Machine-learning estimates, not calculations

Compound, Theory, Remark, Ideal work of separation [J/m^2]
rocksaline MgMoN2(10-12)/tetragonal Pb2ZrTiO6(110) [perovskite (100)] interface, estimated r2SCAN+rVV10, -, 1.89
Zr(0001) on SrMoO4(001) (scheelite structure), estimated r2SCAN+rVV10, this method failed a lab check: a work of adhesion's change between two substrates, 2.2
antifluorite K2Te(111)/orthorhombic Ca2Ge(100) interface, estimated r2SCAN+rVV10, -, 0.55
fcc Cu(110)/CrB-type NiB(110) interface, estimated r2SCAN+rVV10, -, 3.13
Fm-3m Al(100) on P63/mmc Co(10-10), estimated r2SCAN+rVV10, -, 3.63
tetragonal Mn2Au(001)/tetragonal Pr2O2Te(101) interface, estimated r2SCAN+rVV10, this method failed a lab check: work of separation, 1.25
cubic ScS(100)/cubic PbTe(100) interface, estimated r2SCAN+rVV10, this method failed a lab check: work of separation, 0.5
tetragonal V8N(100)/fcc Co(110) interface, estimated r2SCAN+rVV10, -, 5.53
hexagonal Sc2O2S(0001)/orthorhombic SrGd2O4(100) interface, estimated r2SCAN+rVV10, -, 0.79
orthorhombic Hf3AlN(010)/cubic LaNi2(110) interface, estimated r2SCAN+rVV10, -, 3.72
tetragonal Ti5Si4(101)/orthorhombic RuSb2(101) interface, estimated r2SCAN+rVV10, this method failed a lab check: work of separation, 2.76
cubic HfN(100)/tetragonal Ba3SiO5(001) interface, estimated r2SCAN+rVV10, this method failed a lab check: work of separation, 1.26